Surrogate-model predictions

formula & system & method & binding energy (positive if they attract) (P_O(+7) + F_i(-1) → P_O–F_i(+6)) [eV] \\
\hline
baddeleyite-type HfO2 & single F interstitial immediately neighbouring substitutional P on the O site & ML-predicted HSE06 & 2.76 \\